According to ML-DFT-r2SCAN, MgSc6GaPd4Pt4 (Pmm2) has a density of electronic states at ε_F of 0.509 per eV per atom.
At the ML-DFT-r2SCAN level, SrAl4B (P-6) shows a density of electronic states at ε_F of 0.265 per eV per atom.